Machine-learning estimates for known or invented materials (not simulated directly):

According to ML-HSE06+D3, hexagonal Gd3CuSiS7 [P63] has a predicted E_g of 2.7 eV. At the ML-GW (G0W0@r²SCAN) level, orthorhombic Ga2GeO5 [Cmcm] shows a predicted E_g of 5.3 eV. At the ML-hybrid DFT (HSE06) level, orthorhombic Li2Ca2BiSb [P212121] shows a predicted E_g of 1.2 eV. According to ML-hybrid DFT (HSE06), triclinic C9H10N4O3 [P-1] has a predicted E_g of 3.4 eV. According to ML-hybrid DFT (HSE06), Zn2HfO4 [Pmn21] has a predicted E_g of 3.9 eV. At the ML-hybrid DFT (HSE06) level, monoclinic Cs6Mn2ON2S [Pc] shows a predicted E_g of 1.8 eV. At the ML-hybrid DFT (HSE06) level, orthorhombic FrCuThS3 [Cmcm] shows a predicted E_g of 3.0 eV. According to ML-HSE06+D3, rhombohedral HgSb4 [R-3m] has a predicted E_g of 0.0 eV. According to ML-hybrid DFT (HSE06), Mg7Hg8AlO16 [P-6m2] has a predicted E_g of 0.0 eV. According to ML-hybrid DFT (HSE06), triclinic C5H6F6O2 [P1] has a predicted E_g of 7.8 eV. At the ML-hybrid DFT (HSE06) level, monoclinic AlGe3O [P21/m] shows a predicted E_g of 0.7 eV. According to ML-hybrid DFT (HSE06), rhombohedral CsErSnS3 [R-3m] (remark: 4f levels left out) has a predicted E_g of 1.9 eV. At the ML-GW (G0W0@r²SCAN) level, LaAuS2 [Pnnm] shows a predicted E_g of 2.6 eV. At the ML-hybrid DFT (HSE06) level, CaCuPdF6 [P312] shows a predicted E_g of 3.7 eV. According to ML-hybrid DFT (HSE06), trigonal Ba3Pb2ThO9 [P-3m1] has a predicted E_g of 2.1 eV. At the ML-hybrid DFT (HSE06) level, RbNaLi6Br6Cl2 [P-43m] shows a predicted E_g of 5.9 eV. At the ML-hybrid DFT (HSE06) level, triclinic Ga2Te4S [P-1] shows a predicted E_g of 1.2 eV. At the ML-hybrid DFT (HSE06) level, Sr5Pb13O30 [Cm] shows a predicted E_g of 1.4 eV. According to ML-hybrid DFT (HSE06), tetragonal Ag2Zn2O5 [P-421m] has a predicted E_g of 1.7 eV. According to ML-HSE06 with spin-orbit coupling, rhombohedral Cd4TeSe3 [R3m] has a predicted E_g of 0.7 eV. According to ML-hybrid DFT (HSE06), monoclinic La13Gd3Fe4O30 [Pm] has a predicted E_g of 4.0 eV. At the ML-hybrid DFT (HSE06) level, monoclinic Se14Na19ClO [P21/m] shows a predicted E_g of 1.7 eV. At the ML-PBE0 level, triclinic EuZr6WO16 [P1] shows a predicted E_g of 1.9 eV. At the ML-hybrid DFT (HSE06) level, SrMg3Si4O12 [C2] shows a predicted E_g of 6.7 eV. At the ML-hybrid DFT (HSE06) level, orthorhombic MgBe3Te2Se2 [Pmn21] shows a predicted E_g of 3.3 eV. At the ML-hybrid DFT (HSE06) level, GdScCr3PO12 [P2/m] shows a predicted E_g of 0.9 eV. According to ML-hybrid DFT (HSE06), trigonal Ca6Sn2O7F2 [P-3] has a predicted E_g of 3.3 eV. According to ML-hybrid DFT (HSE06), monoclinic Rb2Mg4Zn2Hg3Cl20 [C2/m] has a predicted E_g of 4.0 eV. According to ML-hybrid DFT (HSE06), monoclinic Na2In4SnSe2S6 [C2/m] has a predicted E_g of 1.1 eV. According to ML-hybrid DFT (HSE06), FrInTe2 [R-3m] has a predicted E_g of 0.9 eV. At the ML-hybrid DFT (HSE06) level, NaBa4B3N6 [Im-3m] shows a predicted E_g of 3.2 eV. At the ML-hybrid DFT (HSE06) level, monoclinic CaCo3Ti4O12 [P21] shows a predicted E_g of 3.3 eV.